Machine-learning estimates for known or invented materials (not simulated directly):

According to ML-r²SCAN, Au3 Mn1 Te4 in No. 215 has a shear modulus of 9.3 GPa.

According to ML-r2SCAN+rVV10, Cd2 H26 N4 O10 Zr24 in No. 2 has a shear modulus of 61 GPa.